Within ML-DFT-r2SCAN, the (131) face of hafnium niobium boride HfNb5B6 (C2/m) is found to have a WF of 4.16 eV.

The (11-20) face of SnMn5 intermetallic (P6/mmm) was studied in ML-DFT-r2SCAN, where its WF equals 4.03 eV.